Machine-learning estimates for possibly hypothetical materials

When Y3ZnFeS7 (P63, #173) is calculated with ML-r2SCAN+rVV10, the K_0 is 65 GPa. We ran ML-DFT-r2SCAN on copper(II) tantalate (CuTa2O6) (Cmmm, #65) (300 K) and found that its k_L (no isotope scattering) is 10.2 W/m·K. We ran ML-DFT-r2SCAN on SrCoGe (P4/nmm, #129) and found that its direction-averaged coefficient of linear thermal expansion (CLTE) at room temperature is 15.2 10⁻⁶/K. We ran ML-r2SCAN+rVV10 on P-421m BaTe3(101) covered by Fm-3m Li2O(111) (remark: this method failed a lab check) and found that its W_sep is 0.31 J m⁻². When amorphous SiO2/HfO2 with an oxide layer of 75% Dy and 25% Tl is calculated with ML-DFT-r2SCAN (remark: a learned potential made the glass; this method failed a lab check; the HfO2 is largely crystalline), the Vth change is -0.589 V. We ran ML-DFT-r2SCAN on DyY6Ni4Sb6Rh2 (Cmc21, #36) and found that its K_0 is 97 GPa. We ran ML-r2SCAN+rVV10 on PrTa4NbCo3Ag (P4/mmm, #123) and found that its shear modulus μ is 59 GPa. When amorphous Si18.9La13.5Sc8.6O34.8N24.2 is calculated with ML-r2SCAN with HSE06's shift (remark: a learned potential made the glass; this method failed a lab check), the estimated Tauc optical gap is 4.04 eV.